Rough figures, taken from calculations and perturbed at random

| Formula | Symmetry | Case | Method | Remark | Result |
|---|---|---|---|---|---|
| garnet Y3Al5O12 | - | interstitial Au atom in the +1 charge state | approximate HSE06 | - | rate-limiting migration barrier (in all three dimensions) 0.84 eV |
| TiO2 | - | In on Ti moving with a neighbouring V_Ti carrying total charge -5, anatase | approximate r2SCAN | The guest and the vacancy have formal charges of one sign, so they may repel, and be kept together only by the definition | diffusion barrier (along [0 1 0]) 2.36 eV |
| silicon | - | Sn on the Si site paired with a Si vacancy carrying total charge 0 | approximate r2SCAN | In r2SCAN, at the lowest form, the triplet lies only +0.04 eV from the closed shell before it relaxes, and it has a path only in the smaller cell | migration barrier (in all three dimensions) 1.13 eV |
| wurtzite GaN | - | mobile interstitial Zn carrying total charge +2 | approximate r2SCAN | - | kinetic barrier to long-range diffusion (within the (0 0 1) plane) 1.18 eV |
| ZrSiO4 | I41/amd | Ga migration by the interstitial mechanism, zircon-type, charge +3 | approximate HSE06 | - | migration energy (along [0 0 1]) 0.21 eV |